Approximate values from a learned model:

At the ML-DFT (r2SCAN) level, the (30-31) MgAl3 surface (P63/mmc) shows a work function of 3.95 eV.